Cu$_{5}$Pt$_{4}$ [I4/mmm]; ML-r2SCAN meta-GGA; C44: 97.6 GPa
RbTlBr$_{4}$ [I4$_{1}$/a]; ML-r2SCAN+rVV10; predicted E$_{g}$^dir: 2.18 eV